# Learned estimates of DFT results for real and hypothetical materials

Crystal  Symmetry  Method  Energy at which direct absorption first reaches 10 per micrometre [eV]
orthorhombic Mg₂FeAl₃O₈  Imm2  ML-r2SCAN+U shifted to the HSE06 gap  4.7
cubic NH₄BPO₄F  P2₁3  ML-r2SCAN shifted to the HSE06 gap  9.4
NaGeNbO5  P21/c  ML-r2SCAN+rVV10 shifted to the HSE06 gap  5.4
cubic RbSnF₃  Pm3̄m  ML-r2SCAN shifted to the HSE06 gap  3.6
triclinic Al₇H₁₄N₄O₃  P1̄  ML-r2SCAN+rVV10 shifted to the HSE06 gap  5.8
tetragonal GdBiV₂O₈  I4̄m2  ML-r2SCAN shifted to the HSE06 gap  4.7
tetragonal K₂BaTe₂O₇  I4/mmm  ML-r2SCAN shifted to the HSE06 gap  2.9
TiH2I6  C2/c  ML-r2SCAN+U+rVV10 shifted to the HSE06 gap  2.0
monoclinic NH₄Zn(NH₃)PO₄  P2₁/c  ML-r2SCAN+rVV10 shifted to the HSE06 gap  7.7
cubic Dy₂V₂O₇  Fd3̄m  ML-r2SCAN+U shifted to the HSE06 gap  3.4
trigonal KIr(SO₄)₂  P3̄  ML-r2SCAN+U shifted to the HSE06 gap  5.5
rhombohedral SrNi₂(AsO₄)₂  R3̄  ML-r2SCAN+U shifted to the HSE06 gap  5.8
orthorhombic CaSc₂S₄  Pnma  ML-r2SCAN+rVV10 shifted to the HSE06 gap  3.4
trigonal Ba₆N₃ClF₂  P3̄m1  ML-r2SCAN+rVV10 shifted to the HSE06 gap  2.8
rhombohedral B₂H₅C₇BrO₅  R3̄m  ML-r2SCAN+rVV10 shifted to the HSE06 gap  4.9
K3Ca2US6  C2/m  ML-r2SCAN+rVV10 shifted to the HSE06 gap  3.9
trigonal Cs₃NaOs₂O₈  P3̄m1  ML-r2SCAN shifted to the HSE06 gap  3.0
hexagonal LiGeN  P6₃mc  ML-r2SCAN+rVV10 shifted to the HSE06 gap  3.8
triclinic AuLa₃O₆  P1̄  ML-r2SCAN shifted to the HSE06 gap  4.4
rhombohedral Sr₃YIrO₆  R3̄c  ML-r2SCAN shifted to the HSE06 gap  4.3
triclinic Al₈In₈BiAs₇O₃₆  P1  ML-r2SCAN shifted to the HSE06 gap  4.4
rhombohedral HgMn₄Br₈  R3̄m  ML-r2SCAN+rVV10 shifted to the HSE06 gap  4.5
orthorhombic O₄H₅BrN₂Te  Pca2₁  ML-r2SCAN+rVV10 shifted to the HSE06 gap  5.1
triclinic C₉H₆I₃N  P1̄  ML-r2SCAN+rVV10 shifted to the HSE06 gap  2.9
orthorhombic C₂H₂K₂N₈O₅  Pnna  ML-r2SCAN+rVV10 shifted to the HSE06 gap  4.1
trigonal MgPbSnF₆  P312  ML-r2SCAN shifted to the HSE06 gap  5.1
monoclinic Li₃BaP₂  C2/m  ML-r2SCAN shifted to the HSE06 gap  2.3
trigonal Mn₄NiSnI₆Cl₆  P3̄1m  ML-r2SCAN+U+rVV10 shifted to the HSE06 gap  3.4
trigonal RbMnAs₃S₆  P31c  ML-r2SCAN shifted to the HSE06 gap  3.2
half-Heusler ZrRhSb  -  ML-r2SCAN shifted to the HSE06 gap  2.7
triclinic Si₃₀H₃₀ClNO₆S  P1  ML-r2SCAN+rVV10 shifted to the HSE06 gap  3.4
orthorhombic Mg₃MnH₆  Cmc2₁  ML-r2SCAN shifted to the HSE06 gap  2.7